Task: estimate the ML-r2SCAN result for Ca$_{10}$Cl$_{2}$O$_{30}$Os$_{3}$Se$_{3}$ (space group P6$_{3}$cm, #185).
Answer: phonon free energy F$_{ph}$(1000 K) -227 meV atom⁻¹

Task: estimate the ML-r2SCAN+rVV10 result for MgTe$_{2}$Zn (space group I-42d, #122).
Answer: phonon free energy F$_{ph}$(1000 K) -455 meV atom⁻¹